ZrGeO4 (I41/amd), N_O by ML-HSE06 (remark: further charges may be stable) -> (0/1−) level relative to the valence band maximum 2.5 eV
amorphous Ca41Ta34W25 oxide by ML-r2SCAN+rVV10 (remark: a learned potential made the glass) -> ΔEf -2.9 eV per atom
Pd5AlSn (P4/mmm) by ML-r²SCAN -> bulk modulus B 154 GPa
Y2CoRhP2 (Pmc21) by ML-r²SCAN -> estimated band gap 0.0 eV